Estimates, from a fitted model

Columns: ML-estimated volume per atom V₀ [Å³]; ML-estimated Vickers hardness H_V [GPa]; ML-estimated enthalpy of formation [eV/atom]
Sr$_2$CaAs$_2$, 31, 2.6, -1.28
TmSeBrO$_3$, 18.8, 2.4, -2.20
Ir$_{0.01}$Os$_{0.99}$, 14.0, 5.8, -0.04
BeAgAs (space group F-43m), 15.6, 3.3, -0.08
Eu$_4$LiRu$_3$O$_{12}$, 11.9, 10, -2.40
Sn3Mn3AsSe9O4, 24, 2.1, -0.82
Nd$_2$Te$_3$WO$_{12}$, 14.5, 4.1, -2.19
GdGa3, 19.5, 2.2, -0.58
KPrZnO$_3$, 15.5, 4.8, -2.57
CuH6AuC5S3O, 13.5, 1.8, -0.07
NbAsF$_{10}$, 15.4, 1.7, -2.65
NiH8N4I2O2, 12.7, 1.1, -0.31
CsMoO$_6$, 17.9, 1.7, -1.32
Mn$_3$As$_3$F$_{22}$, 14.3, 1.7, -2.43
Ni$_3$GaC, 10.6, 6.5, -0.16
MoPb3, 25, 1.3, 0.17
Ga2HfSn, 18.9, 2.7, -0.40
Na$_2$HgIn$_9$Se$_9$, 27, 1.4, -0.61
SrAgAlF6, 13.7, 2.7, -3.36
K$_3$ScGe$_2$O$_7$, 15.3, 4.7, -2.46
Ge$_{0.8}$Sn$_{0.2}$Bi$_2$Se$_4$, 27, 0.9, -0.35
NaTaSe$_3$, 24, 1.4, -0.97
V$_3$C$_9$S$_2$O$_{10}$ (space group P-1), 15.9, 3.4, -0.99
Tl$_2$EuH$_4$Sc$_4$I$_2$O$_6$, 16.3, 3.8, -2.19